Estimates, from a fitted model

For each compound: ML-estimated band gap [eV]; ML-estimated volume per atom [Å³]; ML-estimated Debye temperature θ_D [kelvins]; ML-estimated formation enthalpy [eV/atom]
La2HgS4 = 2.26 25 224 -1.85
Sb$_2$Se$_{2.8}$S$_{0.2}$ = 1.16 27 175 -0.26
Cs0.06K0.94CaI3 = 4.95 41 131 -1.80
Cu$_3$N$_{0.8}$Fe$_{0.2}$O$_{0.396}$ = 1.66 12.6 263 -0.08
BiRb$_3$O$_4$ (P2/c, monoclinic) = 2.17 21 200 -1.45
Ho$_{0.3}$Lu$_{0.7}$VO$_4$ = 3.66 13.0 409 -3.14
Bi$_2$Te$_2$S$_{0.06}$Se$_{0.94}$ = 0.27 32 165 -0.21
AgFeGdSe$_3$ = 1.04 23 194 -1.02
HgEuGeS$_4$ (Ama2, orthorhombic) = 2.35 24 210 -1.03
Cd$_3$As$_{0.97}$P$_{1.03}$ = 0.22 24 207 -0.20
Ge$_{0.97}$Si$_{0.03}$O$_2$ = 4.91 12.4 443 -1.98
HgI0.2Br0.8 = 2.49 31 103 -0.47
EuB$_2$As$_2$ = 0.80 17.9 339 -0.56
ordered RbTe$_{0.5}$S$_{1.5}$ = 2.26 33 154 -0.83
AgInS0.5Se1.5 = 1.46 26 177 -0.48
CsCl$_{0.5}$F$_{0.5}$ = 8.13 32 159 -2.56
Eu0.6Er0.4PO4 = 3.58 12.0 453 -3.24
Ag$_2$In$_2$SiSe$_{5.56}$S$_{0.44}$ = 1.78 25 183 -0.51
BeAs4 = 0.79 19.9 340 -0.16
Ag$_3$Gd$_2$KSe$_5$ (Cmcm, orthorhombic) = 1.70 25 195 -1.24
Ni$_2$VLi$_3$O$_6$ = 2.26 9.3 580 -2.06
La$_{1.42}$Bi$_{0.58}$S$_3$ = 1.46 24 261 -1.81
V$_{0.94}$P$_{0.06}$RbBr$_2$O$_8$ = 2.73 16.3 235 -0.77
BiRbTe$_2$ = 0.58 38 157 -0.61